ScGa on ZnTe(110) / ML-r²SCAN with HSE06 band edges (remark: this method failed a lab check) / Schottky barrier height for electrons 0.81 eV
Si (100)–YCu<sub>2</sub> interface / ML-r²SCAN with HSE06 band edges (remark: this method failed a lab check) / Schottky barrier height for electrons 0.17 eV
InP (110)–LaSn<sub>3</sub> interface / ML-r²SCAN with HSE06 band edges (remark: this method failed a lab check) / Schottky barrier height for electrons 0.26 eV
c-BN (001)–NbSn<sub>2</sub> interface / ML-r²SCAN with HSE06 band edges (remark: this method failed a lab check) / Schottky barrier height for electrons 3.07 eV
Ni2In3 on CdS(0001) / ML-r²SCAN with HSE06 band edges (remark: this method failed a lab check) / Schottky barrier height for electrons 0.23 eV
Mo2S3 on Si(111) / ML-r²SCAN with HSE06 band edges (remark: this method failed a lab check) / Schottky barrier height for electrons 0.38 eV
β-Ga<sub>2</sub>O<sub>3</sub> (001)–Cu interface / ML-r²SCAN with HSE06 band edges (remark: this method failed a lab check) / Schottky barrier height for electrons 1.26 eV
GaN (0001)–RhSn interface / ML-r²SCAN with HSE06 band edges (remark: this method failed a lab check) / Schottky barrier height for electrons 0.83 eV
SiGe (110)–ZrNi<sub>3</sub> interface / ML-r²SCAN with HSE06 band edges (remark: this method failed a lab check) / Schottky barrier height for electrons 0.58 eV
GaAs (110)–YNi interface / ML-r²SCAN with HSE06 band edges (remark: this method failed a lab check) / Schottky barrier height for electrons 0.51 eV
β-Ga<sub>2</sub>O<sub>3</sub> (-201)–TiS interface / ML-r²SCAN with HSE06 band edges (remark: this method failed a lab check) / Schottky barrier height for electrons -0.31 eV
InAlP<sub>2</sub> (110)–Fe<sub>3</sub>Si interface / ML-r²SCAN with HSE06 band edges (remark: this method failed a lab check) / Schottky barrier height for electrons 0.90 eV
6H-SiC (0001)–Mg<sub>2</sub>Er interface / ML-r²SCAN with HSE06 band edges (remark: this method failed a lab check; 4f levels left out) / Schottky barrier height for electrons 0.98 eV
AlGaN<sub>2</sub> (000-1)–MgPd interface / ML-r²SCAN with HSE06 band edges (remark: this method failed a lab check) / Schottky barrier height for electrons 2.20 eV
Si (111)–ScPt<sub>3</sub> interface, with interfacial As / ML-r²SCAN with HSE06 band edges (remark: this method failed a lab check) / Schottky barrier height for electrons 0.51 eV
LaSi on 4H-SiC(000-1) / ML-r²SCAN with HSE06 band edges (remark: this method failed a lab check) / Schottky barrier height for electrons 2.07 eV
WP2 on CdS(0001) / ML-r²SCAN with HSE06 band edges (remark: this method failed a lab check) / Schottky barrier height for electrons 0.32 eV
Ge (100)–Pd<sub>3</sub>Sn interface / ML-r²SCAN with HSE06 band edges (remark: this method failed a lab check) / Schottky barrier height for electrons 0.62 eV
MgCu2 on CdSe(0001) / ML-r²SCAN with HSE06 band edges (remark: this method failed a lab check) / Schottky barrier height for electrons -0.36 eV
β-Ga<sub>2</sub>O<sub>3</sub> (001)–Hf<sub>2</sub>Pd interface / ML-r²SCAN with HSE06 band edges (remark: this method failed a lab check) / Schottky barrier height for electrons -0.08 eV
InGaP<sub>2</sub> (110)–YZn<sub>3</sub> interface / ML-r²SCAN with HSE06 band edges (remark: this method failed a lab check) / Schottky barrier height for electrons 0.65 eV
BAs (001)–Ti<sub>5</sub>Sn<sub>3</sub> interface / ML-r²SCAN with HSE06 band edges (remark: this method failed a lab check) / Schottky barrier height for electrons 1.11 eV
AlN (0001)–Mg<sub>5</sub>Ga<sub>2</sub> interface / ML-r²SCAN with HSE06 band edges (remark: this method failed a lab check) / Schottky barrier height for electrons 2.42 eV
TiIr on Si(001), with segregated Sr / ML-r²SCAN with HSE06 band edges (remark: this method failed a lab check) / Schottky barrier height for electrons 0.30 eV
InP (110)–PtTe<sub>2</sub> interface / ML-r²SCAN with HSE06 band edges (remark: this method failed a lab check) / Schottky barrier height for electrons 0.51 eV
4H-SiC (0001)–LaTe interface / ML-r²SCAN with HSE06 band edges (remark: this method failed a lab check) / Schottky barrier height for electrons 0.88 eV
InGaAs<sub>2</sub> (001)–Ti<sub>2</sub>Cu<sub>3</sub> interface / ML-r²SCAN with HSE06 band edges (remark: this method failed a lab check) / Schottky barrier height for electrons -0.16 eV
c-BN (110)–ZrPt<sub>3</sub> interface / ML-r²SCAN with HSE06 band edges (remark: this method failed a lab check) / Schottky barrier height for electrons 2.96 eV
3C-SiC (100)–IrSn<sub>2</sub> interface / ML-r²SCAN with HSE06 band edges (remark: this method failed a lab check) / Schottky barrier height for electrons 0.75 eV
AlGaAs<sub>2</sub> (110)–Mo<sub>2</sub>B interface / ML-r²SCAN with HSE06 band edges (remark: this method failed a lab check) / Schottky barrier height for electrons 0.70 eV
β-Ga<sub>2</sub>O<sub>3</sub> (010)–MoSi<sub>2</sub> interface / ML-r²SCAN with HSE06 band edges (remark: this method failed a lab check) / Schottky barrier height for electrons 0.39 eV
6H-SiC (0001)–Zr<sub>2</sub>Ag interface / ML-r²SCAN with HSE06 band edges (remark: this method failed a lab check) / Schottky barrier height for electrons 1.01 eV